Compound; Functional; Remark; Refractive index at 633 nm
amorphous Si78Zr22 oxynitride with 65% N; ML-r2SCAN with HSE06's shift; "a learned potential made the glass; this method failed a lab check"; 2.054
amorphous Zn0.59Ti0.29Sn0.12O1.41; ML-r2SCAN with HSE06's shift; "a learned potential made the glass; this method failed a lab check"; 2.124
amorphous aluminum zirconium barium oxynitride (Al0.67Zr0.2Ba0.13O0.969N0.377); ML-r2SCAN with HSE06's shift; "a learned potential made the glass; this method failed a lab check"; 1.942
amorphous titanium silicon oxynitride (Ti0.58Si0.42O1.063N0.624); ML-r2SCAN with HSE06's shift; "a learned potential made the glass; this method failed a lab check"; 2.274
amorphous B0.75Ca0.25O1.38; ML-r2SCAN with HSE06's shift; "a learned potential made the glass; this method failed a lab check"; 1.595
amorphous La0.67Zr0.33O1.67; ML-r2SCAN with HSE06's shift; "a learned potential made the glass; this method failed a lab check"; 2.099
amorphous silicon hafnium oxynitride (Si0.91Hf0.09O0.301N1.133); ML-r2SCAN with HSE06's shift; "a learned potential made the glass; this method failed a lab check"; 2.006
amorphous In0.55Hf0.45O1.72; ML-r2SCAN with HSE06's shift; "a learned potential made the glass; this method failed a lab check"; 2.076
amorphous Al56Mg22Hf17Nb5 oxide; ML-r2SCAN with HSE06's shift; "a learned potential made the glass; this method failed a lab check"; 1.799
amorphous Si77B23 oxynitride with 43% N; ML-r2SCAN with HSE06's shift; "a learned potential made the glass; this method failed a lab check"; 1.691
amorphous Bi0.45La0.45Si0.1O1.55; ML-r2SCAN with HSE06's shift; "a learned potential made the glass; this method failed a lab check"; 2.155
amorphous Si0.58W0.42O2.42; ML-r2SCAN with HSE06's shift; "a learned potential made the glass; this method failed a lab check"; 1.668